# Predictions of a model fitted to DFT for real and hypothetical materials

chalcopyrite BeGeP2, Co incorporated on the Ge sublattice by ML-r2SCAN with HSE06 band edges (remark: further charges may be stable) → transition level above valence band (0/-1) 0.6 eV
Y6O5F8 in P21/c, interstitial F by ML-DFT-HSE06 (remark: further charges may be stable) → transition level above valence band (0/-1) 1.1 eV
BiSbO4 in P2_1/c, S incorporated on the O sublattice by ML-DFT-HSE06 (remark: further charges may be stable) → transition level above valence band (0/-1) 3.2 eV
AlN in P6_3mc, Mg incorporated on the Al sublattice by ML-DFT-r2SCAN (remark: further charges may be stable) → transition level above valence band (0/-1) 0.9 eV
SnGe16Se16O2 in P-1, Al incorporated on the Ge sublattice by ML-DFT-HSE06 (remark: further charges may be stable) → transition level above valence band (0/-1) 0.8 eV
Sc2SeS2 in Immm, Cl incorporated on the S sublattice by ML-r2SCAN with HSE06 band edges (remark: further charges may be stable) → transition level above valence band (0/-1) 2.3 eV
CdCN2 in R-3m, Li on Cd's site by ML-r2SCAN with HSE06 band edges (remark: further charges may be stable) → transition level above valence band (0/-1) 0.3 eV
BaNdAlO4 in P2_12_12_1, Cs incorporated on the Ba sublattice by ML-r2SCAN with HSE06 band edges (remark: further charges may be stable; 4f levels left out) → transition level above valence band (0/-1) 1.1 eV
Ba2Ca(BO3)2 in C2/m, antisite Ba on the Ca sublattice by ML-r2SCAN with HSE06 band edges (remark: further charges may be stable) → transition level above valence band (0/-1) 5.6 eV
high-BaSi2O5, N incorporated on the O sublattice by ML-DFT-HSE06 (remark: further charges may be stable) → transition level above valence band (0/-1) 2.6 eV
YNiSb in F-43m, Ge on Sb's site by ML-r2SCAN with HSE06 band edges (remark: further charges may be stable) → transition level above valence band (0/-1) 0.0 eV
SrAlTaO5 in C2/c, N incorporated on the O sublattice by ML-DFT-HSE06 (remark: further charges may be stable) → transition level above valence band (0/-1) 2.1 eV